Machine-learning estimates, not calculations

We ran ML-estimated HSE06 on substitutional In on the Si sublattice paired with substitutional S on the C sublattice in 4H-SiC and found that its energy released by the reaction In_Si(-1) + S_C(0) → In_Si–S_C(-1) is 0.5 eV.
When F on the O site beside substitutional Ag on the Hf sublattice in monoclinic HfO2 in P21/c is calculated with ML-predicted HSE06, the binding energy of the pair in charge state -1 is 1.14 eV.